compound & symmetry & system & theory & remark & result \\
\hline
ordered CdSe$_{0.75}$S$_{0.25}$ & R3, No. 146 & - & ML-r2SCAN and r2SCAN+rVV10 & - & static ε$_r$ 9.7 \\
ordered MnP$_{0.5}$As$_{0.5}$ & P$\bar{6}$m2, No. 187 & - & ML-DFT-r2SCAN & - & modulus of elasticity in shear 54 GPa \\
HfSi$_6$Ni & P2$_1$2$_1$2, No. 18 & - & ML-DFT-r2SCAN & - & resistivity ρ at 300 K 28.7 μΩ-cm \\
MnSc$_{24}$Se$_{24}$S$_{23}$ & P1, No. 1 & - & ML-DFT-r2SCAN & - & B$_0$ 50.1 GPa \\
amorphous HfO$_2$–MnSi interface & - & - & ML-DFT-r2SCAN & a learned potential made the glass & unrelaxed work of adhesion 1.39 J/m2 \\
Ni host with O solute at T = 550 K & - & - & ML-DFT-r2SCAN & - & Gibbs free energy of grain boundary segregation -1.32 eV \\
amorphous Hf59Mg23La18 oxide & - & - & ML-r2SCAN+rVV10 & a learned potential made the glass & formation energy -3.60 eV per atom \\
amorphous Ge$_{21.7}$Bi$_{9.3}$La$_{4.6}$O$_{64.3}$ & - & - & ML-r2SCAN+rVV10 & a learned potential made the glass & formation energy -1.91 eV per atom \\
AgGaP2S6 & P21/c & - & ML-r2SCAN+rVV10 & - & effective mass of holes 1.98 m_0 \\
amorphous As12Te73Se15 & - & - & ML-r2SCAN+rVV10 & a learned potential made the glass & material density 5.47 g/cm3 \\
Cs$_2$LiPO$_4$ & Cmc2$_1$, No. 36 & - & ML-DFT-r2SCAN & - & static ε$_r$ 7.5 \\
AISe & P$\bar{4}$m2, No. 115 & (0 0 1) surface & ML-DFT-r2SCAN & - & IP 5.49 eV \\